Machine-learning estimates, not calculations

[estimated r²SCAN+rVV10] YMg(100)/Ta2Se(001) stack: interface separation energy = 1.68 J/m^2
[estimated r²SCAN+rVV10] Hf(0001) on MoC(10−11) (tungsten carbide structure) (remark: this method has passed no lab check, and failed one on pairs that react): work of interfacial separation per unit area = 4.57 J/m^2
[estimated r²SCAN+rVV10] fcc Co(100)/Ti9Se2(010) stack: interface separation energy = 3.48 J/m^2
[estimated r²SCAN+rVV10] Pm-3m VIr3(111) on I4/mmm TaNi2(112): interface separation energy = 4.93 J/m^2